Approximate values from a learned model for real and hypothetical materials (not calculations).

Calculations on Na3AgF7 [Cm] with ML-r2SCAN meta-GGA yield a formation energy of -2.08 eV per atom.
Calculations on Nd3Mn3SbSi2O14 [P321] with ML-r2SCAN meta-GGA yield a formation energy of -2.85 eV per atom.
With ML-r2SCAN meta-GGA, we obtain for MgCo6Si6 [P6/mmm] a formation energy of -0.34 eV per atom.
Calculations on LuPdSi [F-43m] with ML-r2SCAN meta-GGA yield a formation energy of -0.84 eV per atom.
With ML-r²SCAN+rVV10, we obtain for NaCdBSe3 [Cc] a formation energy of -0.64 eV per atom.
Calculations on Tl3V2PO6F6 [P-1] with ML-r2SCAN meta-GGA yield a formation energy of -2.45 eV per atom.
Calculations on CuMnTe2 [R-3m] with ML-r2SCAN meta-GGA yield a formation energy of -0.26 eV per atom.
With ML-r2SCAN meta-GGA, we obtain for LaNi4Ir [Cmmm] a formation energy of -0.32 eV per atom.